Machine-learning estimates, not calculations

When a pair made of a substitutional Pd dopant and a Mn interstitial in Si is calculated with surrogate HSE06, the binding energy (positive if they attract) (Pd_Si(0) + Mn_i(+1) → Pd_Si–Mn_i(+1)) is 1.29 eV.
When Hf on Y's site next to interstitial C in cubic Y2O3 (space group Ia-3) is calculated with estimated HSE06 (remark: shallow levels aren't counted), the transition level above valence band (-1/-2) is 5.63 eV.
When a pair made of As on the La site and Zr on the La site in A-type La2O3 is calculated with estimated HSE06, the binding energy (positive if they attract) (between neutral defects) is 1.02 eV.
When a pair made of Ca on the Hf site and Si on the O site in m-HfO2 is calculated with ML-HSE06, the binding energy (positive if they attract) (Ca_Hf(-2) + Si_O(+6) → Ca_Hf–Si_O(+4)) is 3.45 eV.
We ran estimated HSE06 on a pair made of Cd on the Si site and Mg on the Si site in HfSiO4 (space group I4_1/amd, no. 141) and found that its binding energy (positive if they attract) (Cd_Si(-1) + Mg_Si(-2) → Cd_Si–Mg_Si(-3)) is -0.28 eV.
We ran estimated HSE06 on W on Zn's site next to interstitial Na in InGaZnO4 (space group P2/m) (an ordered alloy) and found that its binding energy (positive if they attract) (W_Zn(+1) + Na_i(+1) → W_Zn–Na_i(+2)) is -0.3 eV.
We ran estimated HSE06 on a pair made of a Cr interstitial and an O interstitial in 4H-SiC and found that its binding energy (positive if they attract) (Cr_i(+1) + O_i(-2) → Cr_i–O_i(-1)) is 1.83 eV.
When C on In's site next to interstitial F in bixbyite In2O3 (space group Ia-3) is calculated with ML-predicted HSE06, the binding energy (positive if they attract) (C_In(+1) + F_i(0) → C_In–F_i(+1)) is 1.25 eV.
We ran ML-HSE06 on interstitial Bi diffusion in SrTiO3 (space group I4/mcm, no. 140) (tetragonal, +3 charge state) and found that its migration barrier is 1.51 eV.
When Sr on Ga's site next to interstitial O in wurtzite GaN (space group P63mc) is calculated with estimated HSE06, the binding energy (positive if they attract) (Sr_Ga(0) + O_i(0) → Sr_Ga–O_i(0)) is 1.02 eV.
When interstitial Mo diffusion in GeO2 (space group P3_121, no. 152) (α-quartz, +1 charge state) is calculated with ML-predicted r²SCAN, the migration barrier is 0.86 eV.
When a pair made of a substitutional Pd dopant and a Li interstitial in Ge is calculated with surrogate HSE06, the binding energy (positive if they attract) (between neutral defects) is 0.88 eV.
We ran ML-HSE06 on P on N's site next to Sr on B's site in BN (space group F-43m) (remark: shallow levels aren't counted) and found that its transition level above valence band (+3/+1) is 0.71 eV.
When Re on Zr's site next to S on O's site in HfZrO4 (space group Pc) (an ordered alloy) is calculated with ML-predicted HSE06, the binding energy (positive if they attract) (Fermi level at the host's own trapped hole's level) is -2.89 eV.
When a pair made of a Li interstitial and an O interstitial in beta-Ga2O3 (space group C2/m, no. 12) is calculated with ML-predicted HSE06 (remark: shallow levels aren't counted), the transition level below conduction band (+2/+1) is 3.21 eV.
When a pair made of a substitutional Au dopant and a substitutional Lu dopant in diamond (C) is calculated with ML-estimated HSE06, the binding energy (positive if they attract) (between neutral defects) is 5.92 eV.
We ran estimated HSE06 on Sr on Zn's site next to interstitial Li in zinc-blende ZnS (space group F-43m) (remark: shallow levels aren't counted) and found that its transition level above valence band (+1/0) is 3.34 eV.
When a pair made of In on the Sn site and Y on the Sn site in romarchite (SnO) is calculated with ML-HSE06, the binding energy (positive if they attract) (In_Sn(-1) + Y_Sn(+1) → In_Sn–Y_Sn(0)) is 0.24 eV.
When P on S's site next to interstitial Cl in 2H-MoS2 (space group P63/mmc) is calculated with estimated HSE06, the binding energy (positive if they attract) (Fermi level at mid-gap) is 1.1 eV.
We ran ML-estimated HSE06 on interstitial Pd diffusion in ZnTe (neutral) and found that its migration barrier is 0.4 eV.
We ran ML-HSE06 on a pair made of a Cu interstitial and a Ni interstitial in 2H-WS2 (remark: shallow levels aren't counted) and found that its transition level above valence band (0/-1) is 1.42 eV.
When migration of the N_Te–V_Te pair in CdTe (+1 charge state) is calculated with ML-predicted r²SCAN, the migration barrier is 1.54 eV.
When In on Zr's site next to Y on Zr's site in ZrSiO4 (space group I41/amd) is calculated with ML-predicted HSE06, the binding energy (positive if they attract) (In_Zr(-1) + Y_Zr(-1) → In_Zr–Y_Zr(-2)) is -0.3 eV.
We ran ML-predicted HSE06 on interstitial Li next to interstitial Li in zinc-blende GaAs (space group F-43m) and found that its binding energy (positive if they attract) (Li_i(+1) + Li_i(+1) + 2 e⁻ → Li_i–Li_i(0)) is -0.12 eV.
When a pair made of La on the Zn site and a Zn interstitial in ZnO is calculated with ML-HSE06, the binding energy (positive if they attract) (La_Zn(+1) + Zn_i(+2) + 2 e⁻ → La_Zn–Zn_i(+1)) is -0.3 eV.
When a pair made of I on the O site and Se on the O site in theta-Al2O3 is calculated with estimated HSE06, the binding energy (positive if they attract) (I_O(-1) + Se_O(0) → I_O–Se_O(-1)) is 0.71 eV.
When interstitial Re diffusion in Sc2O3 (space group Ia-3, no. 206) (bixbyite, +1 charge state) is calculated with ML-predicted r²SCAN, the migration barrier is 2.39 eV.
We ran ML-estimated HSE06 on a vacancy of O next to a vacancy of Zr in monoclinic ZrO2 (space group P21/c) (remark: shallow levels aren't counted) and found that its transition level above valence band (-2/-3) is 4.97 eV.
We ran surrogate HSE06 on Be on Ge's site next to In on Si's site in zinc-blende SiGe (space group F-43m) (an ordered alloy) and found that its binding energy (positive if they attract) (Fermi level at the valence band's top) is 0.1 eV.
We ran estimated r²SCAN on migration of the Sn_C–V_C pair in TaC (space group Fm-3m, no. 225) (rock-salt) and found that its migration barrier is 4.29 eV.
We ran estimated HSE06 on a pair made of Si on the Sn site and an O interstitial in tetragonal rutile SnO2 and found that its binding energy (positive if they attract) (Fermi level at the conduction band's bottom) is 0.35 eV.
We ran ML-predicted r²SCAN on interstitial Au diffusion in AlAs (-1 charge state) and found that its migration barrier is 0.8 eV.